# Machine-learning estimates

When K6ZnGe2 (space group P31m) is calculated with ML-HSE06, the predicted electronic band gap is 0.5 eV. When Ni in dilute solid solution in Rh (space group Fm-3m, No. 225) is calculated with ML-r2SCAN, the solution energy relative to the elemental solute is 0.2 eV. We ran ML-r2SCAN on the (021) surface of CsKNi(CN)4 (space group C2/c) and found that its surface energy σ is 0.2 J/m2. When K2Ba2US6 (potassium barium uranium sulfide) (space group P-1, No. 2) is calculated with ML-r2SCAN+rVV10, the predicted electronic band gap is 1.2 eV. We ran ML-HSE06 with spin–orbit coupling on an In0.5Al0.125Ga0.375P/AlSb0.4375As0.5625 heterostructure, strained to InP (110) (remark: this method failed a lab check) and found that its barrier height for holes going from In0.5Al0.125Ga0.375P to AlAs0.5625Sb0.4375 is -0.3 eV. We ran ML-r2SCAN on HfSiO4 covered by crystalline Hf3Ta, with 7 O/nm² at the interface (remark: a learned potential made the glass; this method failed a lab check) and found that its effective work function is 3.9 eV. When amorphous Sn12As10Se78 is calculated with ML-r2SCAN+D3 (remark: a learned potential made the glass), the E_form is 0.0 eV atom⁻¹. When C16H16Ag2F6N2O6S4 (space group P-1, No. 2) is calculated with ML-r2SCAN+rVV10, the valence-band hole effective mass is 8 m_0.